Surrogate-model predictions

the P6/mmm YCu$_5$ (10$\bar{1}$0)/P6$_3$/mmc Ti (0001) interface was studied in surrogate r²SCAN+rVV10, where its separation work equals 3.57 J/m². Within surrogate r²SCAN+rVV10, the Fm$\bar{3}$m Rh (110)/I$\bar{4}$2d CuInSe$_2$ (110) interface (remark: this method failed a lab check: work of separation) is found to have a separation work of 2.46 J/m². Within surrogate r²SCAN+rVV10, I4/m Ti5Se4(100) on R-3m NiBr2(0001) (remark: this method failed a lab check: work of separation) is found to have a separation work of 0.26 J/m². F-43m BAs(110) on R-3m KLaTe2(10-14) was studied in surrogate r²SCAN+rVV10, where its separation work equals 0.57 J/m². the Pm$\bar{3}$m YAg (100)/F$\bar{4}$3m TaRuSb (110) interface was studied in surrogate r²SCAN+rVV10 (remark: this method failed a lab check: work of separation), where its separation work equals 3.19 J/m². Within surrogate r²SCAN+rVV10, Pm-3m Pd3Sn(100) on Immm V3B4(110) is found to have a separation work of 3.71 J/m². the Im$\bar{3}$m Ta (111)/P$\bar{3}$1m Ta$_2$N (0001) interface was studied in surrogate r²SCAN+rVV10, where its separation work equals 4.76 J/m². the P4$_2$/mnm RuO$_2$ (110)/Pnma ZrPtGe (101) interface was studied in surrogate r²SCAN+rVV10, where its separation work equals 3.49 J/m². Pnma CoB(001) on Fd-3m NdMg2(111) was studied in surrogate r²SCAN+rVV10, where its separation work equals 3.52 J/m². Within surrogate r²SCAN+rVV10, the P6$_4$22 TaSi$_2$ (10$\bar{1}$1)/Pnnm CaBr$_2$ (100) interface (remark: this method failed a lab check: work of separation) is found to have a separation work of 0.42 J/m². Pm-3m TiTc(100) on Pnma Pt2Ge3(100) was studied in surrogate r²SCAN+rVV10, where its separation work equals 4.93 J/m². Fm-3m Co2MnSi(110) on Pnma GeSe(100) was studied in surrogate r²SCAN+rVV10 (remark: this method failed a lab check: work of separation), where its separation work equals 1.37 J/m². the C2/m Ni$_3$Sn$_4$ (001)/Pm$\bar{3}$m FeRh (100) interface was studied in surrogate r²SCAN+rVV10, where its separation work equals 3.27 J/m². Within surrogate r²SCAN+rVV10, a film of Cr (110) on fluorite-type PbF$_2$ (111) (remark: this method failed a lab check: a work of adhesion's change between two substrates) is found to have an ideal work of separation (W$_{sep}$) of 1.3 J/m². the Fd$\bar{3}$m YIr$_2$ (110)/P4/mmm TiAlN$_2$ (001) [rock salt (100)] interface was studied in surrogate r²SCAN+rVV10, where its separation work equals 3.19 J/m². the Fm$\bar{3}$m HoN (100)/Fm$\bar{3}$m ScN (100) interface was studied in surrogate r²SCAN+rVV10, where its separation work equals 1.09 J/m². Within surrogate r²SCAN+rVV10, the P6$_3$/mmc La (0001)/P6$_3$/mmc Ti$_3$AlC$_2$ (0001) interface is found to have a separation work of 2.69 J/m². Within surrogate r²SCAN+rVV10, the F$\bar{4}$3m InSb (110)/Im$\bar{3}$ IrSb$_3$ (110) interface is found to have a separation work of 1.3 J/m². Within surrogate r²SCAN+rVV10, the P4/mcc TaTe$_4$ (100)/Pm$\bar{3}$m TiTc (100) interface is found to have a separation work of 2.57 J/m². Within surrogate r²SCAN+rVV10, the I4/mmm Y$_2$BiO$_2$ (103)/P6/mmm LaCu$_2$ (10$\bar{1}$0) interface is found to have a separation work of 1.7 J/m². Within surrogate r²SCAN+rVV10, the I4/mcm CuAl$_2$ (101)/P6$_3$/mmc Cd (10$\bar{1}$0) interface is found to have a separation work of 1.54 J/m². the P2$_1$/m Ir$_4$Si$_5$ (001)/P4/mmm TlAlF$_4$ (001) interface was studied in surrogate r²SCAN+rVV10 (remark: this method failed a lab check: work of separation), where its separation work equals 0.42 J/m². Within surrogate r²SCAN+rVV10, Pbcn Mo2C(010) on I41/amd GdVO4(110) (remark: this method failed a lab check: work of separation) is found to have a separation work of 1.93 J/m². Within surrogate r²SCAN+rVV10, the P4$_1$2$_1$2 Ti$_5$Si$_4$ (001)/P4$_2$/m PdS (001) interface (remark: this method failed a lab check: work of separation) is found to have a separation work of 3.63 J/m². Within surrogate r²SCAN+rVV10, a film of Pt$_3$Sn (111) on rock salt-type TiC (110) (remark: this method has passed no lab check, and failed one on pairs that react) is found to have an ideal work of separation (W$_{sep}$) of 3.82 J/m². a film of Pd (111) on MgB-terminated aluminium diboride-type MgB$_2$ (10$\bar{1}$4) was studied in surrogate r²SCAN+rVV10 (remark: this method has passed no lab check, and failed one on pairs that react), where its ideal work of separation (W$_{sep}$) equals 3.62 J/m². Within surrogate r²SCAN+rVV10, F-43m InP(110) on R-3m RbHoSe2(10-14) is found to have a separation work of 0.56 J/m². Within surrogate r²SCAN+rVV10, Fm-3m Pd(110) on Pm-3n Mo3Si(110) is found to have a separation work of 5.45 J/m². Within surrogate r²SCAN+rVV10, Pnma PtSi(100) on P-6m2 MoP(0001) is found to have a separation work of 4.27 J/m². P63/mmc CaIn2P2(0001) on F-43m BAs(111)B was studied in surrogate r²SCAN+rVV10, where its separation work equals 1.85 J/m². the Pm$\bar{3}$m BaMoO$_3$ (110)/Pnma LaInO$_3$ (100) interface was studied in surrogate r²SCAN+rVV10 (remark: this method failed a lab check: work of separation), where its separation work equals 2.7 J/m². Within surrogate r²SCAN+rVV10, the I4/mmm ZrAl$_3$ (001)/Pm$\bar{3}$m FeCo (110) interface is found to have a separation work of 3.9 J/m².